# Output of a DFT surrogate for known or invented materials

Formula	Space group	Case	Method	Remark	Result
MnTaNbO6	P21212	-	ML-DFT-r2SCAN	without LO-TO splitting	highest optical phonon frequency at Γ 865 cm⁻¹
Hf(0001) bonded to Sr-terminated SrSnO3(010)	-	-	ML-r2SCAN+rVV10	this method failed a lab check	work of separation W_sep 1.89 J/m^2
V(110) on KBr(001) (rock salt structure)	-	-	ML-r2SCAN+rVV10 with HSE06 band edges	-	electron injection barrier 1.10 eV
In0.5Ga0.5As0.5P0.5/Al0.4375Ga0.5625As heterojunction, coherently strained to (001)-oriented GaAs	-	-	ML-HSE06 + spin-orbit coupling	this method failed a lab check	conduction band offset (Al0.4375Ga0.5625As relative to In0.5Ga0.5As0.5P0.5) 0.47 eV
ScP	P63mc	P vacancy	ML-r2SCAN with HSE06 band edges	further charges may be stable	trap level Et − Ev (-/0) 1.23 eV
α-Ga2O3(11-20) with a TaNi2 overlayer	-	-	ML-DFT-r2SCAN	-	areal energy density of the interface -0.54 J/m^2
amorphous 72.4B2O3-27.6CaO (mol%)	-	-	ML-r2SCAN+rVV10	a learned potential made the glass	mass density 2.28 g cm⁻³
Fm-3m MgO(100) on Im-3m Fe(100)	-	-	ML-r2SCAN+rVV10	this method failed a lab check	work of separation W_sep 1.50 J/m^2
GaP/In0.5625Al0.25Ga0.1875As0.1875P0.8125 heterojunction, coherently strained to (001)-oriented In0.375Al0.625As	-	-	ML-HSE06 + spin-orbit coupling	this method failed a lab check	conduction band offset (In0.5625Al0.25Ga0.1875As0.1875P0.8125 relative to GaP) 0.26 eV
Si(111) with a La2Sn5 overlayer, with Ag segregation	-	-	ML-DFT-r2SCAN	-	areal energy density of the interface 0.49 J/m^2
lithium hafnium nitride (LiHf2N3)	Immm, orthorhombic	-	ML-DFT-r2SCAN	-	bulk modulus 204 GPa
B4As3Sb	P-43m, cubic	-	ML-DFT-HSE06	-	E_form 0.04 eV/atom
4H SiC(10-10) covered by wurtz-stannite Cu2CdSiS4(110)	-	-	ML-r2SCAN+rVV10 with HSE06 band edges	-	valence band offset (Cu2CdSiS4 relative to SiC) 0.50 eV
magnesium zinc telluride (MgZnTe2)	Pmc2_1, orthorhombic	(010) surface, from the bulk band edges	ML-DFT-HSE06	-	ionization potential (IP) 6.03 eV
potassium yttrium cerium selenide (K2YCeSe4)	P2/m, monoclinic	-	ML-r2SCAN+rVV10	-	effective mass of holes 34 mₑ
perovskite HoVO3	-	-	ML-r2SCAN+U and HSE06	-	optical permittivity ε_opt 4.68